Estimates, from a fitted model

For each compound: ML-estimated thermal conductivity k [W/mK]; ML-estimated θ_D [K]; ML-estimated melting temperature T_m [K]; ML-estimated incompressibility [GPa]; ML-estimated formation enthalpy per atom [eV atom⁻¹]
ytterbium zinc bismuth antimonide (Yb2Zn4Bi4Sb): 1.48, 160, 990, 47, -0.41
lead iron oxide (PbFeO2): 3.01, 240, 1313, 61, -1.27
SnBr3: 0.63, 110, 376, 11, -0.82
Na3YbS3O12: 2.46, 380, 1042, 47, -2.18
thallium vanadium oxide (Tl3VO4): 0.96, 160, 931, 28, -1.55
Ti6H9IO4 (P2_12_12_1, #19): 2.47, 430, 1168, 58, -1.32
MgGeAs2: 8.4, 300, 1056, 63, -0.34
AlSiTe3: 1.24, 190, 950, 32, -0.37
scandium aluminum nitride (Sc0.01Al0.99N): 73, 950, 2776, 210, -1.64
NaNbSi3O9: 2.28, 520, 1452, 62, -2.95
Ba7H2Se2S6: 1.27, 210, 1475, 38, -1.99
TmAgMo2O8: 1.72, 300, 1274, 100, -2.23
strontium lanthanum lead oxide (Sr3La2Pb3O12): 1.54, 340, 1886, 120, -2.44
ScHCl: 3.76, 390, 1184, 40, -1.53
scandium aluminum nitride (Sc0.56Al0.44N) (P6_3mc, #186): 11.0, 770, 2392, 180, -1.86
Te6Sb2Sn3: 0.57, 170, 814, 34, -0.24